1. intermetallic Cu3Ga [Im-3m, #229]: ML-r2SCAN intrinsic resistivity at 300 K 5.0 μΩ-cm
2. potassium tantalum oxide (KTaO3) [C2/m, #12]: ML-r2SCAN static relative permittivity 16.2
3. Cu2CdSnS4(001) covered by SrTa2O6(001): ML-r2SCAN+rVV10 with HSE06 band edges ΔEv (SrTa2O6 relative to Cu2CdSnS4) -2.84 eV
4. melt-quenched amorphous indium tin gallium oxide (Sn/(In+Sn+Ga) = 0.31, Ga/(In+Sn+Ga) = 0.28): ML-r2SCAN (remark: a learned potential made the glass) zero-frequency dielectric constant 14.6
5. melt-quenched amorphous bismuth hafnium strontium oxynitride (Bi0.44Hf0.37Sr0.19O0.746N0.563): ML-r2SCAN+rVV10 (remark: a learned potential made the glass) E-modulus 72 GPa
6. PdSn2O6 [C2/m], temperature: 300: ML-r2SCAN average lattice thermal conductivity κL at room temperature without isotope scattering (Boltzmann transport equation, r2SCAN) 41 W/(m K)
7. intermetallic BaY4Zn5 [P4/mmm, #123]: ML-r2SCAN G 31.3 GPa
8. Ba2PdIrO6 [C2/m]: ML-HSE06 ion-clamped dielectric constant 5.85